| Compound | Symmetry | System | Theory | Remark | Energy of formation for net charge +2 with the electron chemical potential at the VBM [eV] |
|---|---|---|---|---|---|
| Sb4SiSnZn2 | I-4, #82 | antisite Sn on the Zn sublattice (SnZn), at the defect's most favorable μ limit | ML-r²SCAN with HSE06 band edges | further charges may be stable | 0.36 |
| Al6O18Zn7Zr | R-3, #148 | Cr replacing Zr (CrZr), at the defect's most favorable μ limit | ML-r²SCAN with HSE06 band edges | further charges may be stable | -1.22 |